Surrogate-model predictions

crystal  functional  remark  result
Pb (111) deposited on rock salt-type TiC (001)  estimated r2SCAN+rVV10  this method has passed no lab check, and failed one on pairs that react  ideal work of separation (W_sep) 1.1 J/m²
hexagonal Zr (0001) covered by cubic ZrRh3 (111)  estimated r2SCAN+rVV10  -  separation work 4.9 J/m²
C49 ZrSi2 (021) covered by D03 LaMg3 (110)  estimated r2SCAN+rVV10  -  separation work 2.4 J/m²
cubic CoAl (110) covered by tetragonal TiAl3 (101)  estimated r2SCAN+rVV10  -  separation work 3.6 J/m²
cubic MgRh2O4 (110) covered by rhombohedral RbTbS2 (10-14)  estimated r2SCAN+rVV10  -  separation work 1.6 J/m²
zinc-blende BeTe (111)B covered by cubic ZrRu (111)  estimated r2SCAN+rVV10  this method failed a lab check: work of separation  separation work 2.7 J/m²
R-3c Ni3C(11-23) on I-42d SiO2(110)  estimated r2SCAN+rVV10  this method failed a lab check: work of separation  separation work 1.7 J/m²
tetragonal RbN3 (100) covered by monoclinic TaTe2 (20-1)  estimated r2SCAN+rVV10  this method failed a lab check: work of separation  separation work 0.3 J/m²
tetragonal TiAl3 (001) covered by hexagonal Zn (0001)  estimated r2SCAN+rVV10  -  separation work 2.6 J/m²
cubic FeSi (100) covered by tetragonal AcOBr (001)  estimated r2SCAN+rVV10  -  separation work 0.9 J/m²
rock-salt NiO (100) covered by tetragonal Pd4Se (110)  estimated r2SCAN+rVV10  this method failed a lab check: work of separation  separation work 1.7 J/m²
Pm-3m LuPd(100) on Pm-3m ScPt(111)  estimated r2SCAN+rVV10  -  separation work 3.4 J/m²
zircon-type TbVO4 (110) covered by monoclinic MnPS3 (001)  estimated r2SCAN+rVV10  -  separation work 0.4 J/m²
cubic K2Se (110) covered by fcc Al (100)  estimated r2SCAN+rVV10  this method failed a lab check: work of separation  separation work 0.6 J/m²
I4/m Ba2CaWO6(110) on Cmce Ba2PdF6(100)  estimated r2SCAN+rVV10  -  separation work 1.3 J/m²
R-3m KLaS2(10-14) on F-43m TiCoSb(110)  estimated r2SCAN+rVV10  -  separation work 0.9 J/m²